Rough figures, taken from calculations and perturbed at random

crystal	space group	case	method	remark	result
2H-tungsten(IV) sulfide	-	V_S-V_S complex	approximate HSE06 hybrid DFT	-	binding energy of the complex for V_S[0] + V_S[0] → (V_S-V_S)[0] (energy released on pairing) 0.17 eV
hafnium(IV) silicate	I41/amd	B_Si-N_O complex	approximate HSE06 hybrid DFT	B_Si–N_O(+1) has rearranged away from the named sites	binding energy of the complex for B_Si[0] + N_O[+1] → (B_Si-N_O)[+1] (energy released on pairing) 2.8 eV
ordered Hf0.5Zr0.5O2	Pc	Al_Hf-Ga_Hf complex, long-range-ordered alloy	approximate HSE06 hybrid DFT	the host may rearrange around Al_Hf–Ga_Hf(0)	binding energy of the complex for Al_Hf[0] + Ga_Hf[0] → (Al_Hf-Ga_Hf)[0] (energy released on pairing) 1.63 eV
m-zirconium(IV) oxide	-	Hf_Zr-V_O complex	approximate HSE06 hybrid DFT	-	binding energy of the complex for Hf_Zr[0] + V_O[0] → (Hf_Zr-V_O)[0] (energy released on pairing) -0.16 eV
hexagonal gallium mononitride	-	Cd_Ga-Mg_Ga complex	approximate HSE06 hybrid DFT	-	binding energy of the complex for Cd_Ga[0] + Mg_Ga[-1] → (Cd_Ga-Mg_Ga)[-1] (energy released on pairing) -0.2 eV
monoclinic hafnium(IV) oxide	P21/c	N_O-Li_i complex	approximate HSE06 hybrid DFT	-	binding energy of the complex for N_O[+2] + Li_i[+1] → (N_O-Li_i)[+3] (energy released on pairing) -0.43 eV
BN	F-43m	C on B's site next to a vacancy of N	approximate HSE06 hybrid DFT	C_B–v_N(-2) can rearrange into a lower defect; the host may rearrange around C_B–v_N(-2); C_B–v_N can rearrange into a lower defect; v_N can rearrange into a lower defect	binding energy of the complex for C_B[-1] + V_N[-1] → (C_B-V_N)[-2] (energy released on pairing) 3.63 eV
sapphire (aluminum(III) oxide)	-	C_Al-Zr_Al complex	approximate HSE06 hybrid DFT	-	binding energy of the complex for C_Al[+1] + Zr_Al[+1] → (C_Al-Zr_Al)[+2] (energy released on pairing) 0.65 eV